Surrogate-model predictions for possibly hypothetical materials (not calculations).

NbPt2 on Si(001), with segregated In
functional: ML-r2SCAN with HSE06 band edges
remark: this method failed a lab check
Schottky barrier Φ_n: 0.6 eV

RhIn contact on Si(111), with interfacial W
functional: ML-r2SCAN with HSE06 band edges
remark: this method failed a lab check
Schottky barrier Φ_n: 0.6 eV

ZrCr₂ contact on ZnS(001)
functional: ML-r2SCAN with HSE06 band edges
remark: this method failed a lab check
Schottky barrier Φ_n: 1.0 eV

V₃Si contact on 4H-SiC(0001̄)
functional: ML-r2SCAN with HSE06 band edges
remark: this method failed a lab check
Schottky barrier Φ_n: 1.3 eV

NbB contact on 3C-SiC(001)
functional: ML-r2SCAN with HSE06 band edges
remark: this method failed a lab check
Schottky barrier Φ_n: 0.5 eV

Au5Sn on AlN(000-1)
functional: ML-r2SCAN with HSE06 band edges
remark: this method failed a lab check
Schottky barrier Φ_n: 3.4 eV

V₃B₂ contact on 6H-SiC(0001)
functional: ML-r2SCAN with HSE06 band edges
remark: this method failed a lab check
Schottky barrier Φ_n: 0.8 eV

GdSi on ZnO(10-10)
functional: ML-r2SCAN with HSE06 band edges
remark: this method failed a lab check; 4f levels left out
Schottky barrier Φ_n: -0.3 eV

LaOs₂ contact on Ge(110)
functional: ML-r2SCAN with HSE06 band edges
remark: this method failed a lab check
Schottky barrier Φ_n: 0.6 eV

NbH2 on 3C-SiC(110)
functional: ML-r2SCAN with HSE06 band edges
remark: this method failed a lab check
Schottky barrier Φ_n: 0.6 eV

NbCr₂ contact on Si(111)
functional: ML-r2SCAN with HSE06 band edges
remark: this method failed a lab check
Schottky barrier Φ_n: 0.4 eV

Pt₃In contact on Si(001), with interfacial Cl
functional: ML-r2SCAN with HSE06 band edges
remark: this method failed a lab check
Schottky barrier Φ_n: 0.6 eV

Zr₂Ag contact on 3C-SiC(110)
functional: ML-r2SCAN with HSE06 band edges
remark: this method failed a lab check
Schottky barrier Φ_n: 0.4 eV

RhO2 on 6H-SiC(000-1)
functional: ML-r2SCAN with HSE06 band edges
remark: this method failed a lab check
Schottky barrier Φ_n: 2.0 eV

Re3B on ZnTe(001)
functional: ML-r2SCAN with HSE06 band edges
remark: this method failed a lab check
Schottky barrier Φ_n: 1.5 eV

Ti₂N contact on GaN(0001̄)
functional: ML-r2SCAN with HSE06 band edges
remark: this method failed a lab check
Schottky barrier Φ_n: 0.8 eV

Nb₃Au₂ contact on β-Ga₂O₃(100)
functional: ML-r2SCAN with HSE06 band edges
remark: this method failed a lab check
Schottky barrier Φ_n: 0.3 eV

Hf₃Rh₅ contact on Ge(111)
functional: ML-r2SCAN with HSE06 band edges
remark: this method failed a lab check
Schottky barrier Φ_n: 0.6 eV

NbRh₃ contact on Si(110), with interfacial Mg
functional: ML-r2SCAN with HSE06 band edges
remark: this method failed a lab check
Schottky barrier Φ_n: 0.6 eV

Sc₅Sn₃ contact on Ga₂AsP(001)
functional: ML-r2SCAN with HSE06 band edges
remark: this method failed a lab check
Schottky barrier Φ_n: 0.8 eV

Sc₃RuC₄ contact on 6H-SiC(0001̄)
functional: ML-r2SCAN with HSE06 band edges
remark: this method failed a lab check
Schottky barrier Φ_n: 0.8 eV

Pd2B on Si(111)
functional: ML-r2SCAN with HSE06 band edges
remark: this method failed a lab check
Schottky barrier Φ_n: 0.6 eV

Y contact on diamond(111)
functional: ML-r2SCAN with HSE06 band edges
remark: this method failed a lab check
Schottky barrier Φ_n: 4.0 eV

HfNi₂Si₂ contact on diamond(111)
functional: ML-r2SCAN with HSE06 band edges
remark: this method failed a lab check
Schottky barrier Φ_n: 4.3 eV

V₃Pd contact on SiGe(001)
functional: ML-r2SCAN with HSE06 band edges
remark: this method failed a lab check
Schottky barrier Φ_n: 0.6 eV

Sc₂Sb contact on N-terminated diamond(001)
functional: ML-r2SCAN with HSE06 band edges
remark: this method failed a lab check
Schottky barrier Φ_n: 3.5 eV

VH2 on AlGaAs2(001)
functional: ML-r2SCAN with HSE06 band edges
remark: this method failed a lab check
Schottky barrier Φ_n: 0.8 eV

Zr₃Au contact on 4H-SiC(0001̄)
functional: ML-r2SCAN with HSE06 band edges
remark: this method failed a lab check
Schottky barrier Φ_n: 1.2 eV

Mg₂Au contact on SiGe(001)
functional: ML-r2SCAN with HSE06 band edges
remark: this method failed a lab check
Schottky barrier Φ_n: 0.6 eV

V3Ge on 3C-SiC(110)
functional: ML-r2SCAN with HSE06 band edges
remark: this method failed a lab check
Schottky barrier Φ_n: 0.4 eV

PtSn₄ contact on diamond(110)
functional: ML-r2SCAN with HSE06 band edges
remark: this method failed a lab check
Schottky barrier Φ_n: 4.2 eV

HfMo₂ contact on InGaP₂(001)
functional: ML-r2SCAN with HSE06 band edges
remark: this method failed a lab check
Schottky barrier Φ_n: 0.7 eV